Within ML-r2SCAN meta-GGA, Ti8C3N4 (space group P4332) is found to have a formation energy from the elements of -1.5 eV/atom.

Zr3TiRu2 (space group P4/mmm) was studied in ML-r2SCAN meta-GGA, where its formation energy from the elements equals -0.4 eV/atom.